crystal, space group, method, formation energy [eV/atom]
Rh3PbSn2, P-62m, ML-r²SCAN, -0.36